Surrogate-model predictions

ML-DFT-r2SCAN run on HfO2 (space group P21/c), N migration by the interstitial mechanism, monoclinic, charge +1 finished: migration barrier = 2.37 eV
ML-predicted DFT-HSE06 run on h-BN, C substitutional on B complexed with a Zn substitutional on B finished: binding energy E_b for Fermi energy at the conduction band edge (positive means attraction) = 0.26 eV
estimated DFT-HSE06 run on 2H-WS2 (space group P63/mmc), Ti on W's site next to interstitial F finished: binding energy E_b for neutral defects (positive means attraction) = 0.39 eV
ML-estimated DFT-HSE06 run on zinc-blende Si₀.₅Ge₀.₅ (space group F4̄3m, no. 216), Ag substitutional on Si complexed with N in an interstitial position, alloy in an ordered configuration finished: binding energy E_b for (Ag_{Si}–Nᵢ)²⁻ formed from Ag_{Si}⁻ + Nᵢ⁻ (positive means attraction) = 0.4 eV
ML-predicted DFT-HSE06 run on AlN, As substitutional on Al complexed with a Zr substitutional on Al finished: binding energy E_b for neutral defects (positive means attraction) = 1 eV
ML-predicted DFT-HSE06 run on diamond (C), Ga–vacancy pair finished: binding energy E_b for Fermi energy at mid-gap (positive means attraction) = 6.68 eV
ML-predicted DFT-HSE06 run on zinc-blende ZnS, Cu in an interstitial position complexed with F in an interstitial position finished: binding energy E_b for (Cuᵢ–Fᵢ)²⁻ formed from Cuᵢ⁻ + Fᵢ⁻ (positive means attraction) = -0.09 eV
surrogate DFT-HSE06 run on anatase (TiO₂), Ba substitutional on Ti complexed with a C substitutional on O finished: binding energy E_b for neutral defects (positive means attraction) = 4.42 eV
estimated DFT-HSE06 run on AlAs, Sc substitutional on Al complexed with N in an interstitial position finished: binding energy E_b for neutral defects (positive means attraction) = 0.34 eV
ML-DFT-HSE06 run on cubic Sc₂O₃, P substitutional on O complexed with a Ta substitutional on Sc finished: binding energy E_b for (P_{O}–Ta_{Sc})³⁺ formed from P_{O}⁺ + Ta_{Sc}²⁺ (positive means attraction) = -0.05 eV
ML-predicted DFT-r2SCAN run on MgO, diffusion of interstitial N, charge state +3 finished: migration barrier = 1.27 eV
ML-estimated DFT-HSE06 run on c-BAs, Hf substitutional on B complexed with a Sn substitutional on B (remark: shallow levels aren't counted) finished: (+/2+) defect level above the top of the valence band = 1.68 eV
surrogate DFT-HSE06 run on monoclinic ZrO₂ (space group P2₁/c, no. 14), La substitutional on Zr complexed with a vacant Zr site (remark: shallow levels aren't counted) finished: (5-/3-) defect level above the top of the valence band = 2.4 eV
ML-estimated DFT-HSE06 run on HfSiO₄ (space group I4₁/amd, no. 141), Be substitutional on Hf complexed with a C substitutional on O (remark: shallow levels aren't counted) finished: (+/2+) defect level above the top of the valence band = 3.27 eV
ML-predicted DFT-HSE06 run on wurtzite BeO (space group P63mc), Ba on Be's site next to C on Be's site (remark: shallow levels aren't counted) finished: (0/2+) defect level above the top of the valence band = 5.06 eV
surrogate DFT-HSE06 run on diamond cubic Si (space group Fd-3m), P on Si's site next to interstitial Co finished: binding energy E_b for (P_{Si}–Coᵢ)²⁺ formed from P_{Si}⁺ + Coᵢ⁺ (positive means attraction) = -0.53 eV